Estimates for ideal, clean interfaces

When the P6/mmm LaCu2 (10-10)/P4_2/mnm CrO2 (100) interface is calculated with surrogate r2SCAN+rVV10, the work per unit area to separate the interface into two free surfaces is 3.2 J/m².
We ran surrogate r2SCAN+rVV10 on the Fm-3m YP (100)/P4_2/mnm MgSb2O6 (100) interface (remark: this method failed a lab check: work of separation) and found that its work per unit area to separate the interface into two free surfaces is 1.35 J/m².
We ran surrogate r2SCAN+rVV10 on the P6_3/mmc Mg (0001)/F-43m AlAs (111)A interface (remark: this method failed a lab check: work of separation) and found that its work per unit area to separate the interface into two free surfaces is 1.02 J/m².
When Fm-3m ScSe(100) on Im-3m Nb(100) is calculated with surrogate r2SCAN+rVV10, the work per unit area to separate the interface into two free surfaces is 1.96 J/m².
We ran surrogate r2SCAN+rVV10 on the Im-3m Li (111)/P4_2/mnm MoO2 (100) interface and found that its work per unit area to separate the interface into two free surfaces is 2.48 J/m².
When Pa-3 RuSe2(100) on Pm-3m BaZrO3(100) is calculated with surrogate r2SCAN+rVV10, the work per unit area to separate the interface into two free surfaces is 0.75 J/m².
When the C2/m CoGe (110)/Fm-3m Th (100) interface is calculated with surrogate r2SCAN+rVV10, the work per unit area to separate the interface into two free surfaces is 3.42 J/m².
When I41md NbP(001) on Pm-3m LaZn(110) is calculated with surrogate r2SCAN+rVV10, the work per unit area to separate the interface into two free surfaces is 3.13 J/m².